These calculated values have been blurred a little, so none is exact

| Formula | System | Method | Binding energy evaluated at mid-gap [eV] |
|---|---|---|---|
| monoclinic HfO2 | complex of an Al atom occupying a Hf site and Sr at a Hf site | approximate HSE06 | 0.43 |